At the ML model of a dielectric-dependent hybrid+SOC level, the β-Ga2O3/β-Al0.25In0.5Ga1.25O3 heterojunction, strained to β-Al0.25In0.5Ga1.25O3 (010) (remark: this method failed a lab check) shows a barrier height for holes going from β-Ga2O3 to β-Al0.25In0.5Ga1.25O3 of -0.06 eV.

According to ML-r²SCAN, a single O ↔ Ta site swap in TaO (tantalum monoxide) (Cmcm, orthorhombic) (charge: 0) has a formation energy of a pair of neighbouring anti-site defects of 5.42 eV.

According to ML-r²SCAN+rVV10, Ba2Ra4Sr4Te5O5 (P21/m, monoclinic) (remark: without LO-TO splitting) has a maximum zone-center phonon frequency (no LO-TO splitting) of 438 cm^-1.

At the ML-r²SCAN level, a CaHf12CuHg2Sb3(112) slab (I4mm, tetragonal) shows a WF of 3.67 eV.

At the ML-r²SCAN level, a Co3GaMg2(110) slab (P4/mmm, tetragonal) shows a specific surface energy of 1.55 J/m2.

According to ML-HSE06+SOC, the InGaP (In fraction 0.4375)/Zn0.6875Mg0.3125S0.625Te0.375 heterojunction, strained to In0.125Al0.875As (001) (remark: this method failed a lab check) has a barrier height for electrons going from In0.4375Ga0.5625P to Zn0.6875Mg0.3125S0.625Te0.375 of 0.22 eV.

According to ML-r²SCAN, Sr3Ca6Mn2H22 (R-3m, rhombohedral) has a conduction-band effective mass of 2.55 m_e.

According to ML-r²SCAN, Gd2SnTe5 (Pmn21, orthorhombic) has an estimated energy gap of 0.00 eV.